Estimated by a model fitted to DFT

ML-r2SCAN+rVV10 predicts that K2SiF6(111)/BaAgSb(0001) has a work of interfacial separation of 0.38 J/m^2.
ML-r2SCAN+rVV10 predicts that P213 CoSi(100) on I4/mmm Ca4As2O(001) (remark: this method failed a lab check: work of separation) has a work of interfacial separation of 1.87 J/m^2.
ML-r2SCAN+rVV10 gives P63/m Nb3Se4(10-10) on P-3m1 NiTe2(0001) a work of interfacial separation of 1.11 J/m^2.
ML-r2SCAN+rVV10 predicts that Ho(10-10)/A15 W(100) has a work of interfacial separation of 3.9 J/m^2.
ML-r2SCAN+rVV10 gives ZrRh3(110)/LaRhO3(100) (remark: this method failed a lab check: work of separation) a work of interfacial separation of 3.32 J/m^2.
ML-r2SCAN+rVV10 gives P63/mmc Nb4AlC3(0001) on P21 Te2O5(10-1) (remark: this method failed a lab check: work of separation) a work of interfacial separation of 4.41 J/m^2.
ML-r2SCAN+rVV10 predicts that MgAl2O4(100)/NaErS2(10-14) has a work of interfacial separation of 1.41 J/m^2.
ML-r2SCAN+rVV10 gives TaB2(10-11)/Pt2Si(112) a work of interfacial separation of 2.71 J/m^2.
ML-r2SCAN+rVV10 gives TaSi2(10-10)/Ru(10-10) a work of interfacial separation of 4.78 J/m^2.
ML-r2SCAN+rVV10 predicts that Al(110)/ThRh3(100) has a work of interfacial separation of 5.62 J/m^2.
ML-r2SCAN+rVV10 predicts that the Os(0001)/N-ended Ti3AlN(001) interface (remark: this method has passed no lab check, and failed one on pairs that react) has a work of separation (WoS) of 4.49 J/m^2.
ML-r2SCAN+rVV10 gives Nb2AlC(0001)/CoGe(001) a work of interfacial separation of 4.58 J/m^2.
ML-r2SCAN+rVV10 gives Mo(110)/Bi(01-12) a work of interfacial separation of 2.67 J/m^2.
ML-r2SCAN+rVV10 predicts that Cmmm Nb5B6(010) on P-3m1 La2O3(0001) (remark: this method failed a lab check: work of separation) has a work of interfacial separation of 2.23 J/m^2.
ML-r2SCAN+rVV10 predicts that Pm-3m Fe4N(110) on Pm-3m LaAlO3(110) (remark: this method failed a lab check: work of separation) has a work of interfacial separation of 2.24 J/m^2.
ML-r2SCAN+rVV10 predicts that hexagonal CuAlO2(11-20)/ZnF2(101) has a work of interfacial separation of 1.63 J/m^2.